| crystal | symmetry | theory | surface energy per unit area [J/m2] |
|---|---|---|---|
| Ca2Pt2Sn (021) surface | C2/c | ML-r2SCAN+rVV10 | 1.12 |
| Sr3InAs3 (102) surface | Pnma | ML-r2SCAN | 0.64 |